Crystal & Space group & System & Method & Remark & Result \\
\hline
Ca2VO3 & P-3m1 & - & ML-HSE06, on the structure from r2SCAN+U & - & high-frequency relative permittivity 4.03 \\
Zr3V3C & Fd-3m & paired V-on-Zr and Zr-on-V antisites, charge: 0 & ML-r2SCAN & - & energy cost of swapping two nearby atoms 1.24 eV \\
Ga3RhO6 & P21/m & - & ML-r2SCAN & without LO-TO splitting & highest optical phonon frequency at Γ 754 cm^-1 \\
amorphous Si52In37Au11 oxide & - & - & ML-r2SCAN with HSE06's shift & a learned potential made the glass; this method failed a lab check & predicted Tauc gap 3.68 eV \\